Machine-learning estimates, not calculations

NdOCl(001) covered by BaCu2O2(001) / ML-r2SCAN+rVV10 / work of separation per unit area 0.6 J/m2
P6/mmm YSi2(10-11) on I-42d MgGeP2(110) / ML-r2SCAN+rVV10 (remark: this method failed a lab check: work of separation) / work of separation per unit area 1.17 J/m2
LaPt2(111) covered by Ag(111) / ML-r2SCAN+rVV10 / work of separation per unit area 2.43 J/m2
Fe2O3(0001) covered by NbB2(10-11) / ML-r2SCAN+rVV10 (remark: this method failed a lab check: work of separation) / work of separation per unit area 1.75 J/m2
C2/m BaBiO3(10-1) on I-42d CuAlTe2(001) / ML-r2SCAN+rVV10 / work of separation per unit area 1.04 J/m2
SrS2(001) covered by BaNb4O6(001) / ML-r2SCAN+rVV10 (remark: this method failed a lab check: work of separation) / work of separation per unit area 2.03 J/m2
R-3m PtCoO2(01-12) on P63/mcm Y5Ge3(10-10) / ML-r2SCAN+rVV10 / work of separation per unit area 3.48 J/m2
SrPd5(0001) covered by Ni5Ge3(100) / ML-r2SCAN+rVV10 / work of separation per unit area 3.4 J/m2